| Crystal | Symmetry | System | Functional | E_f [eV] |
|---|---|---|---|---|
| Sr2Ge3O8 | P21/c | neutral O vacancy, O-rich | ML-r2SCAN meta-GGA | 3.16 |
| Pt₃Cd₂In | R3̄m, no. 166 | neutral vacant Pt site (VPt), Pt-rich conditions | ML-r2SCAN meta-GGA | 1.33 |